Estimates, from a fitted model

Columns: ML-estimated band gap [eV]; ML-estimated polycrystalline Young's modulus [GPa]; ML-estimated Debye temperature [kelvins]; ML-estimated melting point T_m [K]
Sn0.94Pt0.06AlBO4: 3.48 140 480 1400
Ge0.85Sn0.15Sb2S4: 1.53 42 220 830
Ca0.92Sr0.08La2Ti3O10: 3.40 200 520 1900
BiPS3: 1.64 37 200 840
As8Cl2S11: 2.35 25 200 580
H3Fe(NO4)2 [C2/m, monoclinic]: 2.87 41 350 510
AlRhO3: 2.44 310 640 1800
In0.14Al0.86Sb: 1.59 71 280 1100
MoRe0.01Se1.99: 1.43 80 250 1500
CsAgHgGeSe4: 1.63 29 150 910
Rb4SiO4 [P21/c, monoclinic]: 4.50 36 230 1100
Fe3Hg3AsI10O31: 2.41 56 230 800
La3Lu0.92Ho0.08Se6 [Pnnm, orthorhombic]: 1.26 78 230 1900
Cu0.637Ag0.013Ga0.615Ge0.375Te2: 0.71 53 210 950
P0.25V0.75S4: 1.56 23 210 680
Ba1.724H2.447Cl0.92Br0.08: 3.21 47 240 1100
Tl2ZnSi0.2Ge0.8Te4: 0.79 28 140 900
Zn0.99Ga0.02Sb0.01S0.98: 3.41 90 340 1800
PbS2(HO2)4: 5.07 42 290 730
Ta2PtS6: 0.74 72 240 1600
CsFeSe1.9S0.1: 0.93 25 160 1100
K0.95Cs0.05GaS6: 2.63 28 230 700
Sr2TeO: 3.19 60 210 1900
BeSe0.6O0.4: 3.92 160 550 1800